Estimates for ideal, clean interfaces

{"formula": "cubic NdSe (100)/L12 ThRh₃ (111) interface", "xc": "ML-r2SCAN+rVV10", "work per unit area to separate the interface into two free surfaces [J/m2]": 2.29}